Surrogate-model predictions

- InGaZnO4 (P2/m), substitutional calcium impurity at the indium site adjacent to potassium at an interstitial site (Ca_In–K_i), modeled as an ordered alloy: ML-predicted HSE06 binding energy (positive if they attract) (Ca_In(-1) + K_i(+1) → Ca_In–K_i(0)) 0.53 eV